Surrogate-model predictions

1. Au(001) on NbSi2(0001) (C40 structure): ML-estimated r²SCAN+rVV10 (remark: this method has passed no lab check, and failed one on pairs that react) W_sep 2.85 J m⁻²
2. hexagonal Nb4AlC3 (0001)/ilmenite-type CaSnO3 (01-12) junction: ML-estimated r²SCAN+rVV10 (remark: this method failed a lab check: work of separation) W_sep 2.55 J m⁻²
3. B1 ThSe (100)/hexagonal SrP (10-10) junction: ML-estimated r²SCAN+rVV10 (remark: this method failed a lab check: work of separation) W_sep 0.97 J m⁻²
4. hexagonal Cd (10-10)/orthorhombic BaI2 (001) junction: ML-estimated r²SCAN+rVV10 (remark: this method failed a lab check: work of separation) W_sep 0.36 J m⁻²
5. rhombohedral MgTiO3 (0001)/rhombohedral Fe2O3 (0001) junction: ML-estimated r²SCAN+rVV10 W_sep 3.01 J m⁻²
6. Sr(001) on YAlO3(001) (orthorhombic perovskite structure): ML-estimated r²SCAN+rVV10 (remark: this method failed a lab check: a work of adhesion's change between two substrates) W_sep 0.86 J m⁻²
7. cubic ZrRu (110)/orthorhombic InBr (010) junction: ML-estimated r²SCAN+rVV10 (remark: this method failed a lab check: work of separation) W_sep 1.6 J m⁻²
8. Pnnm NiSb2(010) on I41/amd YSi2(101): ML-estimated r²SCAN+rVV10 W_sep 1.6 J m⁻²
9. tetragonal Y2BiO2 (101)/tetragonal TiAl (001) junction: ML-estimated r²SCAN+rVV10 W_sep 2.54 J m⁻²
10. L12 ThRh3 (100)/tetragonal FePt (001) junction: ML-estimated r²SCAN+rVV10 W_sep 4.95 J m⁻²
11. tetragonal VNi3 (112)/trigonal MgI2 (01-11) junction: ML-estimated r²SCAN+rVV10 (remark: this method failed a lab check: work of separation) W_sep 1.02 J m⁻²
12. hexagonal NbSi2 (10-10)/cubic SrHg (100) junction: ML-estimated r²SCAN+rVV10 W_sep 2.35 J m⁻²
13. B2 NdHg (100)/hexagonal Ti2AlC (0001) junction: ML-estimated r²SCAN+rVV10 W_sep 3.07 J m⁻²
14. Fm-3m LaSe(100) on Pbcn Rh2S3(100): ML-estimated r²SCAN+rVV10 (remark: this method failed a lab check: work of separation) W_sep 2.28 J m⁻²
15. Fm-3m Rb2S(110) on P42/mnm NiF2(110): ML-estimated r²SCAN+rVV10 W_sep 0.65 J m⁻²
16. cubic V3Ge (111)/hexagonal MoSe2 (0001) junction: ML-estimated r²SCAN+rVV10 (remark: this method failed a lab check: work of separation) W_sep 1.44 J m⁻²